Estimated by a model fitted to DFT

ML-predicted r²SCAN+rVV10 predicts that a film of Mo₅Ge₃(110) [I4/mcm] on ZnWO₄(010) [P2/c] (remark: this method failed a lab check: work of separation) has a work of separation (WoS) of 1.24 J/m².
ML-predicted r²SCAN+rVV10 predicts that the Ce(111)–Na₂O(111) interface (remark: this method failed a lab check: a work of adhesion's change between two substrates) has an interfacial cleavage energy of 0.98 J/m².
ML-predicted r²SCAN+rVV10 gives Pm-3m PaIr3(111) on Fm-3m Au(111) a work of separation (WoS) of 3.3 J/m².
ML-predicted r²SCAN+rVV10 predicts that a film of Pt(110) [Fm3̄m] on GaTe(201̄) [C2/m] (remark: this method failed a lab check: work of separation) has a work of separation (WoS) of 1.38 J/m².
ML-predicted r²SCAN+rVV10 predicts that the Na(110)–YVO₄(110) interface (remark: this method failed a lab check: a work of adhesion's change between two substrates) has an interfacial cleavage energy of 0.7 J/m².
ML-predicted r²SCAN+rVV10 gives P4/nmm SmSF(001) on Fd-3m ZnGa2O4(110) a work of separation (WoS) of 0.94 J/m².
ML-predicted r²SCAN+rVV10 gives a film of TaN(100) [Fm3̄m] on ErSb(100) [Fm3̄m] a work of separation (WoS) of 1.59 J/m².
ML-predicted r²SCAN+rVV10 predicts that a film of Sb₂S₃(101) [Pnma] on BaTe₃(001) [P4̄2₁m] has a work of separation (WoS) of 0.39 J/m².
ML-predicted r²SCAN+rVV10 predicts that a film of ZrMo₂(110) [Fd3̄m] on Co₂MnSi(110) [Fm3̄m] has a work of separation (WoS) of 4.27 J/m².
ML-predicted r²SCAN+rVV10 predicts that a film of Ni₃Si(110) [Pm3̄m] on NaH(100) [Fm3̄m] (remark: this method failed a lab check: work of separation) has a work of separation (WoS) of 2.12 J/m².
ML-predicted r²SCAN+rVV10 gives Pt(111) on Mo2C(101) (ζ-Fe2N structure) (remark: this method has passed no lab check, and failed one on pairs that react) an interfacial cleavage energy of 4.14 J/m².
ML-predicted r²SCAN+rVV10 predicts that a film of TaB₂(0001) [P6/mmm] on WSi₂(110) [I4/mmm] has a work of separation (WoS) of 5.23 J/m².
ML-predicted r²SCAN+rVV10 gives a film of Pt(110) [Fm3̄m] on LaAlO₃(112̄0) [R3̄c] (remark: this method failed a lab check: work of separation) a work of separation (WoS) of 1.78 J/m².
ML-predicted r²SCAN+rVV10 predicts that a film of ScAl₃(100) [Pm3̄m] on W₂B(211) [I4/mcm] has a work of separation (WoS) of 4.08 J/m².
ML-predicted r²SCAN+rVV10 predicts that a film of Co(0001) [P6₃/mmc] on WC(101̄1) [P6̄m2] has a work of separation (WoS) of 4.57 J/m².
ML-predicted r²SCAN+rVV10 gives a film of Pt₅Se₄(001) [P2₁/c] on NaScO₂(101̄4) [R3̄m] (remark: this method failed a lab check: work of separation) a work of separation (WoS) of 0.52 J/m².
ML-predicted r²SCAN+rVV10 gives a film of Ni₃Sn₄(100) [C2/m] on BaCO₃(001) [Pnma] (remark: this method failed a lab check: work of separation) a work of separation (WoS) of 0.89 J/m².
ML-predicted r²SCAN+rVV10 predicts that C2/c Nb2O5(100) on I-42d AgInSe2(101) has a work of separation (WoS) of 0.41 J/m².
ML-predicted r²SCAN+rVV10 predicts that the Ce(001)–Pd-terminated PdCoO₂(0001) interface (remark: this method has passed no lab check, and failed one on pairs that react) has an interfacial cleavage energy of 4.87 J/m².
ML-predicted r²SCAN+rVV10 predicts that R3m MoS2(0001) on Cmc21 Mg2PN3(100) has a work of separation (WoS) of 0.47 J/m².
ML-predicted r²SCAN+rVV10 predicts that a film of CsPbBr₃(010) [Pnma] on BaSnO₃(100) [Pm3̄m] has a work of separation (WoS) of 1.19 J/m².
ML-predicted r²SCAN+rVV10 predicts that a film of ScSb(100) [Fm3̄m] on Te₂SO₇(010) [Pmn2₁] (remark: this method failed a lab check: work of separation) has a work of separation (WoS) of 0.35 J/m².
ML-predicted r²SCAN+rVV10 gives a film of Ba₃In₂O₆(001) [I4/mmm] on UO₃(100) [Pm3̄m] a work of separation (WoS) of 1.23 J/m².
ML-predicted r²SCAN+rVV10 gives a film of Pd₄S(100) [P4̄2₁c] on LaTaO₄(100) [P2₁/c] (remark: this method failed a lab check: work of separation) a work of separation (WoS) of 1.18 J/m².
ML-predicted r²SCAN+rVV10 predicts that a film of Ir₂P(110) [Fm3̄m] on TiSb₂(110) [I4/mcm] has a work of separation (WoS) of 2.77 J/m².
ML-predicted r²SCAN+rVV10 gives a film of Cr(110) [Im3̄m] on InAs(100) [F4̄3m] (remark: this method failed a lab check: work of separation) a work of separation (WoS) of 2.27 J/m².
ML-predicted r²SCAN+rVV10 gives R-3m Sr2NBr(10-14) on Fddd Sc2Te3(001) a work of separation (WoS) of 0.76 J/m².
ML-predicted r²SCAN+rVV10 gives a film of GaP(110) [F4̄3m] on Gd₃BiO₃(201̄) [C2/m] a work of separation (WoS) of 1.48 J/m².
ML-predicted r²SCAN+rVV10 gives Cmcm YGe(010) on P-6m2 GaSe(0001) (remark: this method failed a lab check: work of separation) a work of separation (WoS) of 0.77 J/m².
ML-predicted r²SCAN+rVV10 predicts that R-3m RbLuO2(0001) on F-43m VFeSb(110) has a work of separation (WoS) of 0.53 J/m².
ML-predicted r²SCAN+rVV10 predicts that a film of Co₂MnSi(111) [Fm3̄m] on SrMoO₄(112) [I4₁/a] (remark: this method failed a lab check: work of separation) has a work of separation (WoS) of 1.39 J/m².
ML-predicted r²SCAN+rVV10 gives a film of Ta₂C(101̄0) [P3̄m1] on AuZn(100) [Pm3̄m] a work of separation (WoS) of 4.16 J/m².